Machine-learning estimates, not calculations

V6Si5(010) covered by NbIr(110) by ML-predicted r²SCAN+rVV10 → W_sep 4.9 J/m2